Values estimated by a neural network.

With ML-r2SCAN+rVV10, we obtain for Ba3InLuTe6 (Cm) a me* of 0.4 m0.